Estimated by a model fitted to DFT

Compound, Method, Remark, Ideal work of separation [J m-2]
P21/m MoTe2(001) on Pa-3 MgSe2(110), surrogate r²SCAN+rVV10, this method failed a lab check: work of separation, 0.4
KMgF3(110) [Pm-3m]/Tb2O2Te(103) [I4/mmm] interface, surrogate r²SCAN+rVV10, -, 0.9
P63/mmc Hf(10-11) on Fd-3m Si(110), surrogate r²SCAN+rVV10, this method failed a lab check: work of separation, 3.7
CoSi2(110) [Fm-3m]/BN(110) [F-43m] interface, surrogate r²SCAN+rVV10, this method failed a lab check: work of separation, 1.4
Pm-3m TmAu(110) on Fm-3m NaCl(110), surrogate r²SCAN+rVV10, this method failed a lab check: work of separation, 0.7
Ni3Se2(01-12) [R32]/Cu(111) [Fm-3m] interface, surrogate r²SCAN+rVV10, -, 1.4
SnS2(0001) [P-3m1]/GaP(110) [F-43m] interface, surrogate r²SCAN+rVV10, -, 0.2
I4/mmm Ca4Bi2O(001) on P3121 GeO2(10-11), surrogate r²SCAN+rVV10, -, 1.3
Bi2Se3(0001) [R-3m]/CaAgP(10-10) [P-62m] interface, surrogate r²SCAN+rVV10, -, 0.8
P4/nmm ZrSiS(001) on C2/c Cu6Sn5(001), surrogate r²SCAN+rVV10, -, 0.9
AlTi4N3(0001) [P63/mmc]/RuAs2(101) [Pnnm] interface, surrogate r²SCAN+rVV10, this method failed a lab check: work of separation, 4.3
Pm-3m LaPd3(100) on P63/mmc Zr3Al3C5(0001), surrogate r²SCAN+rVV10, -, 3.7
P4/mmm BaNb4O6(100) on Pnma SrNbO3(010), surrogate r²SCAN+rVV10, -, 3.7
VS4(11-1) [C2/c]/SnSe(100) [Pnma] interface, surrogate r²SCAN+rVV10, -, 0.3
MoP(10-10) [P-6m2]/TaNi2(112) [I4/mmm] interface, surrogate r²SCAN+rVV10, -, 4.2
film of Cd(0001) on baryte-type BaSO4(100), surrogate r²SCAN+rVV10, this method failed a lab check: a work of adhesion's change between two substrates, 0.4
Zr9S2(001) [I41/amd]/TaN(100) [Fm-3m] interface, surrogate r²SCAN+rVV10, -, 3.2
Ti2C(111) [Fd-3m]/HfO2(101) [P42/nmc] interface, surrogate r²SCAN+rVV10, this method failed a lab check: work of separation, 3.4
Pm-3m YZn(100) on Pnma Cr3C2(001), surrogate r²SCAN+rVV10, -, 3.3
InF3(10-14) [R-3c]/SiO2(100) [I-42d] interface, surrogate r²SCAN+rVV10, -, 2.6
P63/mmc Ta2GaC(0001) on P42/mnm RuO2(100), surrogate r²SCAN+rVV10, -, 5.3
MoP2(010) [Cmc21]/W5Si3(100) [I4/mcm] interface, surrogate r²SCAN+rVV10, -, 2.1
NbN(10-10) [P-6m2]/Ca3WO6(001) [P21/c] interface, surrogate r²SCAN+rVV10, this method failed a lab check: work of separation, 1.8
Nb2O5(100) [C2/c]/Te2O5(001) [P21] interface, surrogate r²SCAN+rVV10, -, 1.2